Values estimated by a neural network for materials that may not exist

According to ML-hybrid DFT (HSE06), trigonal SnAu3KSi2Te6 (P312, #149) has a predicted VBM–CBM gap of 1.33 eV.
At the ML-DFT (r2SCAN) level, amorphous Al48Hf34Si18 oxide (remark: a learned potential made the glass) shows a static dielectric constant of 10.7.
According to ML-r²SCAN+rVV10 with HSE06 band edges, the HfSi (110) [Pnma]/ZrCl2 (0001) [R3m] contact (remark: this method failed a lab check) has a barrier height Φ_Bn of 0.66 eV.
According to ML-r²SCAN and HSE06, orthorhombic BaCuTe2O6 (Pmn21, #31) has an ε(0) of 12.0.
According to ML-DFT (r2SCAN), tetragonal ordered ZnSe0.2S0.8 (I-4m2, #119) has an orientation-averaged linear expansion coefficient α(300 K) of 7.3 10⁻⁶/K.
At the ML-r²SCAN+rVV10 level, Au (100)/1L-PtTe2 shows a rigid work of separation of 1.06 J m⁻².
According to ML-r²SCAN+rVV10, melt-quenched amorphous Sn0.49Ga0.25W0.26O2.135 (remark: a learned potential made the glass) has a dens. of 6.22 g/cc.
At the ML-DFT (r2SCAN) level, tetragonal ScAcO2S (P4mm, #99) shows a conduction-band effective mass of 0.85 m_e.
According to ML-DFT (r2SCAN), Sb on BAs(001) has an interface energy of 0.63 J m⁻².
According to an ML model of a dielectric-dependent hybrid with spin–orbit coupling, the Ba0.5Ca0.5Zr0.75Hf0.25O3/AgNbO3 heterojunction grown on LaAl0.25Sc0.75O3(001) (remark: this method failed a lab check) has a conduction band offset of AgNbO3 with respect to Ba0.5Ca0.5Zr0.75Hf0.25O3 of -2.19 eV.
According to ML-DFT (r2SCAN), amorphous Al58Si37Sr5 oxide (remark: a learned potential made the glass) has a per-atom formation energy of -3.06 eV/atom.
At the ML-r²SCAN+rVV10 level, Cu3NiS5 (Cmcm) shows a modulus of elasticity in shear of 30.9 GPa.
At the ML-DFT (r2SCAN) level, amorphous Al60Si30Ta10 oxynitride with 8% N (remark: a learned potential made the glass) shows a predicted bandgap with tail states of 3.53 eV.
According to ML-r²SCAN+rVV10, cubic TaLi3Se4 (P-43m, #215) (temperature: 300) has a κ_L (avg., isotopically pure, 300 K, r2SCAN-BTE) of 1.63 W m⁻¹ K⁻¹.
According to ML-r²SCAN+rVV10, the orthorhombic Ni9Fe9InSb5 (100) surface (Cmc21, #36) has a surface energy σ of 1.30 J m⁻².
According to ML-r²SCAN+U+rVV10, triclinic Pb3SrRb2Br12 (P1, #1) has a conduction-band effective mass of 2.09 m_e.